Estimates from a network trained on simulations for possibly hypothetical materials

Pt₆Ni₃Ti₇N₃ [Pm3̄m]
functional: ML-r²SCAN
estimated band-gap energy: 0.0 eV

TaCdBaN₃ [P2₁]
functional: ML-r²SCAN
estimated band-gap energy: 2.5 eV

Nb3AlC [P42/mcm]
functional: ML-r2SCAN+rVV10
estimated band-gap energy: 0.0 eV

InPtCu₅ [P4/mmm]
functional: ML-r²SCAN
estimated band-gap energy: 0.0 eV

VBe2Si2 [P63/mmc]
functional: ML-r²SCAN
estimated band-gap energy: 0.0 eV

MgTlNaCl₆ [P3̄1c]
functional: ML-r2SCAN+rVV10
estimated band-gap energy: 2.8 eV

Ga₃Sr₁₀Fr₂Ge₇ [R3̄m]
functional: ML-r²SCAN
estimated band-gap energy: 0.0 eV

Zr4SiC2 [P63/mmc]
functional: ML-r²SCAN
estimated band-gap energy: 0.0 eV

AlGaMn [Fmmm]
functional: ML-r²SCAN
estimated band-gap energy: 0.0 eV

SiIr₄Rh₇ [P1̄]
functional: ML-r²SCAN
estimated band-gap energy: 0.0 eV

LaFeK₂Se₃S [Cm]
functional: ML-r²SCAN
estimated band-gap energy: 1.2 eV

MnAs₂O₆ [Pnnm]
functional: ML-r²SCAN
estimated band-gap energy: 0.9 eV

NbTaSi [I4/mmm]
functional: ML-r²SCAN
estimated band-gap energy: 0.0 eV

Sr6Mg2MnSnW2O18 [Immm]
functional: ML-r²SCAN
estimated band-gap energy: 1.9 eV

Ru₄V₃TaHf₄ [P1̄]
functional: ML-r²SCAN
estimated band-gap energy: 0.0 eV

ZnAlBe₃Zr₃ [P4mm]
functional: ML-r²SCAN
estimated band-gap energy: 0.0 eV